Neural-network predictions (not simulated directly).

## CsFe$_2$Ge$_2$ in Cmcm, orthorhombic
ML-HSE06 results
estimated band gap: 0.00 eV

## AlSiP$_3$ in Pnma, orthorhombic, S-on-P substitution
ML-r2SCAN with HSE06 band edges results
remark: further charges may be stable
transition level above valence band (+1/0): 0.81 eV